Surrogate-model predictions (not calculations):

When La2GeSe4 (space group C2/m) is calculated with ML-r2SCAN+rVV10, the shear modulus is 18.2 GPa.